Estimates, from a fitted model

For each compound: ML-estimated band gap [eV]; ML-estimated elastic modulus E [GPa]; ML-estimated Debye temperature θ_D [K]; ML-estimated modulus of rigidity [GPa]; ML-estimated enthalpy of formation ΔH_f [eV/atom]
Si0.4Ge0.6O2: 6.32, 84, 443, 35.9, -2.42
Sr2.95Cu0.05S3BiF3: 1.63, 76, 280, 29.8, -2.65
Pna21 Co0.4Zn1.6NCl: 2.77, 76, 313, 28.7, -0.69
P21/c Lu2Ge0.5Si0.5O5: 5.89, 175, 410, 67, -3.44
BaErAgTe3: 1.44, 52, 174, 20.5, -1.38
Cs2LiNb0.95Ta0.05S4: 3.05, 20.3, 165, 8.0, -1.42
Sm1.02Mn6.98O12: 1.15, 173, 527, 69, -2.28
Ge0.59Sn0.41Sb2Te4: 0.38, 48.2, 173, 18.8, -0.18